formula  symmetry  system  method  remark  transition level above valence band (0/-1) [eV]
barium niobium phosphide (Ba2NbP3)  C2/c, no. 15  Mn at the Nb position  ML-r2SCAN with HSE06 band edges  further charges may be stable  0.7
Ge2As2S7  Cmcm, no. 63  S vacancy  ML-DD-RSH-CAM  further charges may be stable  2.6